Values estimated by a neural network (not first-principles results):

| crystal | symmetry | system | theory | remark | result |
|---|---|---|---|---|---|
| Rb2MgV2O7 | P42/mnm | - | ML-r²SCAN | without LO-TO splitting | highest phonon wavenumber at q = 0 (without LO–TO splitting) 983 1/cm |
| monoclinic Mg2 Ru1 Si2(20-1) | C2/m | - | ML-PBEsol | - | surface formation energy 1.04 J/m2 |
| rhombohedral Cr1 N2 Sc1 | R-3m | - | ML-r²SCAN | - | incompressibility 241 GPa |
| IrTe | R-3m | (11-20) surface | an ML model of the study of adsorption in HSE06+D4 (starting from r2SCAN's structures) | - | F* adsorption energy ΔE_ads (hybrid DFT, HSE06+D4) 0.03 eV |
| monolayer Sb2Te3 on an As(0001) electrode | - | - | ML-r2SCAN+rVV10 with HSE06 band edges | this method failed a lab check | φBn -0.11 eV |
| amorphous As40Bi33Se27 | - | - | ML-r²SCAN | a learned potential made the glass | dielectric constant κ (static) 27.0 |
| Cs2SiAsSe4 | I-4 | (130) surface | ML-r²SCAN | - | surface formation energy 0.13 J/m2 |
| monoclinic Pr3 Ru2 Tm2(100) | C2/c | - | ML-r²SCAN | - | surface formation energy 0.95 J/m2 |